Machine-learning estimates, not calculations

- alpha-aluminium oxide, silicon on the oxygen site paired with vanadium at an interstitial site: ML-predicted HSE complex binding energy (energy released on pairing) for Si_O^4+ + vanadium_i^2+ -> (Si_O-vanadium_i)^6+ -1.68 eV
- cubic gallium monoarsenide, hydrogen–sodium defect pair (H_i–Na_i): estimated HSE complex binding energy (energy released on pairing) for H_i^- + Na_i^+ -> (H_i-Na_i)^0 0.73 eV
- wurtzite aluminium nitride, interstitial sulfur (S_i) diffusion, charge state +2: ML-estimated HSE migration barrier 1.74 eV
- antiferrodistortive strontium titanium oxide, copper–sodium defect pair (Cu_Ti–Na_Sr): estimated HSE (remark: shallow levels aren't counted) transition level ε(2-/3-) measured down from the CBM 1.88 eV